Estimated by a model fitted to DFT

According to ML-estimated DFT-HSE06, C on O's site next to Cd on Zr's site in HfZrO4 (space group Pc) (an ordered alloy) (remark: shallow levels aren't counted) has a (0/+2) level relative to the valence band maximum of 3.43 eV.

At the estimated DFT-HSE06 level, an interstitial Cl atom next to an interstitial vanadium atom in cuprite Cu2O shows a pairing energy ((Cl_i–vanadium_i)^{+1} formed from Cl_i^{-1} + vanadium_i^{+2}, isolated defects minus complex) of 1.52 eV.

At the surrogate DFT-HSE06 level, In_Al–Co_i in θ-Al2O3 (space group No. 12) shows a pairing energy (EF at the VBM, isolated defects minus complex) of -0.04 eV.

At the ML-estimated DFT-r2SCAN level, Se_i diffusion in bixbyite Y2O3 (neutral) shows a migration barrier of 1.16 eV.

At the surrogate DFT-HSE06 level, Re_In–Si_In in bixbyite In2O3 (remark: shallow levels aren't counted) shows a (+2/+3) level relative to the valence band maximum of 2.15 eV.

According to estimated DFT-HSE06, Bi on Ge's site next to a vacancy of Ge in diamond-cubic Ge (space group Fd-3m) has a pairing energy ((Bi_Ge–V_Ge)^{-3} formed from Bi_Ge^{+1} + V_Ge^{-4}, isolated defects minus complex) of 1.75 eV.

According to ML-DFT-r2SCAN, Se migration by the interstitial mechanism in TiO2 (space group P42/mnm) (rutile, charge +2) has a migration barrier of 1.06 eV.

At the ML-predicted DFT-r2SCAN level, Br migration by the vacancy mechanism in BN (space group F-43m) (zinc-blende, on N's site, paired with a vacancy of N, charge +3) shows a migration barrier of 6.8 eV.